Machine-learning estimates, not calculations

compound  functional  remark  work of separation [J/m²]
P42/mnm RuO2(100) on Pnna SnWO4(010)  ML-estimated r2SCAN+rVV10  this method failed a lab check: work of separation  0.45
P4/mmm NbRu(111) on P63/mmc Zn(0001)  ML-estimated r2SCAN+rVV10  -  3.49